Machine-learning estimates for known or invented materials.

Q: What does ML-r2SCAN+rVV10 give for Rb2Li2HfTe4 (C222)?
A: The hole mass is 0.8 m_e.

Q: What does ML-r2SCAN+rVV10 give for Sr5Ga2P6 (Pbam)?
A: The hole mass is 0.6 m_e.

Task: estimate the ML-r2SCAN+rVV10 result for Cl8PuTl2Zn (P2/m, no. 10).
Answer: hole mass 1.8 m_e

Task: estimate the ML-r2SCAN+rVV10 result for AsB3Na (P-3m1, no. 164).
Answer: hole mass 0.6 m_e

Task: estimate the ML-r2SCAN+rVV10 result for CrPS3 (Pnma, no. 62).
Answer: hole mass 1.7 m_e

Task: estimate the ML-r2SCAN+rVV10 result for H30Nb2O4Se16 (C2, no. 5).
Answer: hole mass 3.2 m_e

Q: What does ML-r²SCAN give for Al2GeN4Zn (I-42m, no. 121)?
A: The hole mass is 1.3 m_e.

Q: What does ML-r²SCAN give for FFe3O12Se4 (P6_3, no. 173)?
A: The hole mass is 9 m_e.

Task: estimate the ML-r²SCAN result for CaCdNH (P1).
Answer: hole mass 1.1 m_e

Q: What does ML-r2SCAN+rVV10 give for RbLiK2I4 (I222)?
A: The hole mass is 2.3 m_e.

Q: What does ML-r²SCAN give for Al2AmO4I (P4/mmm)?
A: The hole mass is 3 m_e.

Q: What does ML-r²SCAN give for Ba3H5Ir (C2, no. 5)?
A: The hole mass is 1.5 m_e.

Task: estimate the ML-r2SCAN+rVV10 result for Cu2H11N15Ti9 (P-1, no. 2).
Answer: hole mass 3 m_e

Task: estimate the ML-r²SCAN result for Ca2F26HgSn6 (R-3, no. 148).
Answer: hole mass 10 m_e

Q: What does ML-r2SCAN+rVV10 give for H5LiO4Si3 (P2_1/c, no. 14)?
A: The hole mass is 7 m_e.

Task: estimate the ML-r²SCAN result for C32H34 (P-1, no. 2).
Answer: hole mass 6 m_e

Task: estimate the ML-r2SCAN+rVV10 result for C12H12CdN12 (P-1, no. 2).
Answer: hole mass 12 m_e

Task: estimate the ML-r2SCAN+rVV10 result for F4NaO2Re (C2/m, no. 12).
Answer: hole mass 18 m_e

Task: estimate the ML-r2SCAN+rVV10 result for H18Ir3C20ClO6 (P-1, no. 2).
Answer: hole mass 13 m_e

Q: What does ML-r2SCAN+rVV10 give for C8H20BiTlI5N (P-1, no. 2)?
A: The hole mass is 1.9 m_e.

Task: estimate the ML-r²SCAN result for As2BaGa2O7 (R32, no. 155).
Answer: hole mass 6 m_e

Q: What does ML-r2SCAN+U give for CuO7Ta2Zn (Pca2_1, no. 29)?
A: The hole mass is 7 m_e.

Task: estimate the ML-r²SCAN result for F7NbTl2 (C2/c, no. 15).
Answer: hole mass 2.8 m_e

Task: estimate the ML-r2SCAN+U result for Fe3Li3Ni2O12Pr2 (Pna2_1, no. 33).
Answer: hole mass 1.1 m_e

Q: What does ML-r2SCAN+U give for Cd2FeO11V3 (P-1, no. 2)?
A: The hole mass is 9 m_e.

Task: estimate the ML-r²SCAN result for NaP2PrTe6 (P2_1/c, no. 14).
Answer: hole mass 1.4 m_e

Task: estimate the ML-r²SCAN result for CaIO6Y (P-31c, no. 163).
Answer: hole mass 6 m_e

Q: What does ML-r²SCAN give for In4N5Sc (R3m, no. 160)?
A: The hole mass is 1.6 m_e.

Q: What does ML-r2SCAN+rVV10 give for Mg3Zn6Se11 (P6422)?
A: The hole mass is 1.4 m_e.

Q: What does ML-r²SCAN give for CaV2O6·4H2O (P-1)?
A: The hole mass is 10 m_e.

Task: estimate the ML-r2SCAN+rVV10 result for C11H13P5O5 (P1, no. 1).
Answer: hole mass 7 m_e

Task: estimate the ML-HSE06 with spin-orbit coupling where it matters, averaged at 300 K, over all directions result for Zn3MoN4 (Pmn21).
Answer: mean hole mass in HSE06 1.4 mₑ